ML-r2SCAN predicts that EuBrF (P4/nmm) has a Debye temperature of 235 K.
ML-r2SCAN gives LiAlSn₂F₁₂ (#148) a highest polar longitudinal frequency of 721 cm-1.
ML-r2SCAN+rVV10 predicts that Sr₃SeO₆ (#148) has a density of 4.9 g/cm³.
ML-r2SCAN, against HSE06's band edges gives C on Te's site in CuZn2AlTe4 (I-42m) a defect's deepest level, from the nearer band edge of 0.5 eV.
ML-r2SCAN gives Nb₆RhPt (#200) a sunlight absorbed by an opaque piece of 32 %.
ML-r2SCAN shifted to the HSE06 gap predicts that Cu2BeSiS4 (I-4) has a refractive index at 589 nm (along c) of 2.6.
ML-r2SCAN + SOC gives SrAlGeN₃ (#4) a valence spin splitting coefficient α of 0.083 eV Å.
ML-r2SCAN predicts that Ba₂NdIrO₆ (#225) (remark: 4f moments left out) has a magnetisation of 0.16 T.